{"compound": "Co1 Ga1 S2", "space_group": "I4̄2d", "system": "temperature: 300", "method": "ML-r²SCAN+rVV10", "κL (avg., isotopically pure, 300 K, r2SCAN-BTE) [W m⁻¹ K⁻¹]": 24.3}